These calculated values have been blurred a little, so none is exact.

System: migration of the Cr interstitial in MgO (magnesium monoxide) (charge state +3, unpaired electrons: 3) (remark: 1 of the search's elastic bands or relaxations gave no result, which could hide a lower path; In r2SCAN a form with the displaced host atom further from the guest, or the host further rearranged, lies up to 0.8 eV below the lowest compact form); functional: approximate HSE06; E_m (3D): 1.74 eV.
If you need the E_m (3D) for migration of the Pt interstitial in diamond-cubic carbon (charge state 0), approximate r²SCAN gives about 4.7 eV.
Note that the approximate r²SCAN E_mig along [0 1 0] for migration of the Sn interstitial in ordered crystalline indium gallium zinc oxide (charge state +2) (remark: r2SCAN's barrier changed by -0.48 eV from the smaller supercell to the larger, so it may not be converged in the cell's size; In r2SCAN a form with the displaced host atom further from the guest, or the host further rearranged, lies up to 0.3 eV below the lowest compact form) is about 2.23 eV.
In this work, the E_mig within the (1 0 0) plane for migration of the P interstitial in monoclinic hafnium(IV) oxide (charge state +5) at the approximate r²SCAN level is 2.4 eV.
Q: What is the approximate HSE06 E_m (3D) for migration of the W interstitial in GaAs (gallium monoarsenide) (charge state 0) (remark: At the highest saddle the closed shell isn't the lowest electronic state; If the spin changes on the way, to 2 unpaired electrons, the barrier in r2SCAN in the smaller cell could be as low as 1.54 eV)? A: 2.4 eV.
With exchange and correlation described by approximate HSE06, the E_m (3D) for migration of the Pt interstitial in fluorite-type calcium difluoride (charge state 0) is about 0.4 eV.
Note that the approximate r²SCAN E_m (3D) for migration of the Ge interstitial in fluorite-type calcium difluoride (charge state +2) (remark: r2SCAN's barrier changed by -0.34 eV from the smaller supercell to the larger, so it may not be converged in the cell's size) is 2.34 eV.
The E_m (3D) that approximate HSE06 assigns to migration of the P interstitial in garnet Y₃Al₅O₁₂ (charge state +5) is 3.42 eV.
The short answer is that the approximate r²SCAN E_m (3D) for vacancy-mediated Ag diffusion on the W sublattice in W (wolfram) is 2.3 eV.
Within approximate r²SCAN, the E_mig within the (0 0 1) plane for vacancy-mediated C diffusion on the N sublattice in AlN (aluminium nitride) (charge state +2) comes to 3.94 eV.
The approximate r²SCAN prediction for the E_m (3D) of vacancy-mediated Cr diffusion on the Ni sublattice in Ni (nickel) is about 1.4 eV.
